Surrogate-model predictions

| compound | symmetry | system | method | binding energy (neutral pair from neutral constituents, > 0 is attractive) [eV] |
|---|---|---|---|---|
| A-La2O3 | - | (Mg_La + Te_O) complex | ML-predicted HSE | 2.25 |
| monoclinic HfO2 | P21/c | Be on Hf's site next to Sc on Hf's site | ML-predicted HSE | 1.09 |